Machine-learning estimates, not calculations

ML-HSE06 run on 4H-SiC (P6_3mc), complex formed by a Ti dopant on a Si site and a Cl dopant on a C site (remark: shallow levels aren't counted) finished: charge-state transition level (0/1-) referenced to the VBM = 2.73 eV